Surrogate-model predictions for real and hypothetical materials

We ran ML-r2SCAN+rVV10 with HSE06 band edges on P6/mmm NbB2(10-11) on R-3c GaF3(10-14) (remark: this method failed a lab check) and found that its electron barrier is 1.80 eV.
When the point defect v_Nb in stibiocolumbite (NbSbO4) (growth conditions giving the lowest defect formation energy) is calculated with ML-r2SCAN with HSE06 band edges (remark: further charges may be stable), the formation energy with Fermi level in mid gap is 3.42 eV.
We ran ML-optB88-vdW on MnCo2Ge2 (space group P-3m1) and found that its estimated band gap is 0.00 eV.
When FeGe/AlGaAs2 (001) is calculated with ML-r2SCAN meta-GGA, the interface energy is 1.62 J/m².